Learned estimates of DFT results for materials that may not exist (not simulated directly).

ML-r2SCAN meta-GGA gives ErCuGa [Cmcm] an interband ε2 (0.75 eV) of 39.

ML-r2SCAN meta-GGA predicts that TiS₂Pt [F4̄3m] has an interband ε2 (0.75 eV) of 20.

ML-r2SCAN meta-GGA predicts that Ba₃YZnCd₃Pd₁₂ [P2/m] has an interband ε2 (0.75 eV) of 30.

ML-r²SCAN+rVV10 predicts that La₄SnY₂Te [I4̄m2] has an interband ε2 (0.75 eV) of 47.

ML-r2SCAN meta-GGA gives TiMnAlZnPt₄ [C2] an interband ε2 (0.75 eV) of 39.

ML-r2SCAN meta-GGA gives TiRh₆Al [P4/mmm] an interband ε2 (0.75 eV) of 63.

ML-r2SCAN meta-GGA predicts that CaDyInGaB [C2/m] has an interband ε2 (0.75 eV) of 28.

ML-r2SCAN meta-GGA predicts that YPaOs [P4/nmm] has an interband ε2 (0.75 eV) of 43.